Rough figures, taken from calculations and perturbed at random

formula & symmetry & system & theory & remark & result \\
\hline
zincite (ZnO) & - & nearest-neighbor pair of a Li_Zn substitution and substitutional Ag on the Zn sublattice & approximate HSE06 & Li_Zn probably holds its hole too weakly here & pair binding energy at total charge -1 -0.03 eV \\
hexagonal La2O3 & P-3m1 & single O vacancy in the first coordination shell of the F_O substitutional defect & approximate HSE06 & - & ε(-2/-3) − E_V 4.57 eV \\
monoclinic HfO2 & - & Al-on-Hf substitution as a nearest neighbour of the Ta_Hf substitutional defect & approximate HSE06 & - & charge-conserving binding energy for Al_Hf(-1) + Ta_Hf(+1) → Al_Hf–Ta_Hf(0) 0.44 eV \\
wurtzite BeO & - & nearest-neighbor pair of a vacant oxygen site and lithium substituting for beryllium & approximate HSE06 & Li_Be–v_O(-3) is lower with its parts further apart & E(-1/-3) − E_VBM 8.92 eV \\
alpha-Al2O3 & R-3c & 1NN complex of a single Si atom replacing Al with the Hf_Al substitutional defect & approximate HSE06 & - & binding energy when E_F lies at the valence band's top -0.26 eV \\
2H-AlN & - & Zr at a site normally held by Al paired with the Zr-on-Al substitution at nearest-neighbour distance & approximate HSE06 & - & binding energy for Zr_Al(-1) + Zr_Al(-1) → Zr_Al–Zr_Al(-2) 1.22 eV \\
HfSiO4 & I41/amd & P at a site normally held by Si directly beside a single La atom replacing Hf & approximate HSE06 & - & binding energy for La_Hf(-1) + P_Si(+1) → La_Hf–P_Si(0) 0.72 eV \\
zinc-blende ZnTe & - & Cl atom occupying a Te site next to the Te vacancy & approximate HSE06 & the host may rearrange around Cl_Te–v_Te(+1) & thermodynamic charge transition level (+3/+1) from the valence band 0.23 eV \\
HfZrO4 & Pc & La on Zr's site next to W on Hf's site, an ordered alloy & approximate HSE06 & some electrons of La_Zr–W_Hf(-4) may be the host's own; some electrons of La_Zr–W_Hf(-5) may be the host's own; La_Zr–W_Hf(-5) may not be converged & ε(-4/-5) above the valence band maximum 5.75 eV \\
crystalline InGaZnO4, with Ga and Zn ordered in rows & - & F on the O sublattice directly beside the W_In substitutional defect & approximate HSE06 & - & energy gain upon F_O(+1) + W_In(+1) → F_O–W_In(+2) -0.53 eV \\
cubic BAs & - & vacancy of As next to interstitial H & approximate HSE06 & v_As–H_i(0) can rearrange into a lower defect; v_As–H_i can rearrange into a lower defect; v_As(0) can rearrange into a lower defect & complex binding energy for total charge 0 4.28 eV \\
α-GaN & - & Cd on the Ga sublattice and Mg substituting for Ga on neighbouring sites & approximate HSE06 & - & E(0/-1) − E_VBM 0.1 eV \\